1. Ti2AlN (0001)/RuP2 (101) stack: ML-r2SCAN+rVV10 (remark: this method failed a lab check) work of separation 5.10 J/m^2